Properties predicted by machine learning for known or invented materials (not first-principles results).

Calculations on BaCoMoO6 (space group Amm2) with ML-r2SCAN+U and HSE06 yield a largest clamped film e31f of 0.5 C/m².